Estimated by a model fitted to DFT

{"formula": "4H-SiC", "sg": "P63mc", "case": "Na on Si's site next to interstitial O", "xc": "estimated DFT-HSE06", "remark": "shallow levels aren't counted", "transition level above valence band (0/-1) [eV]": 0.96}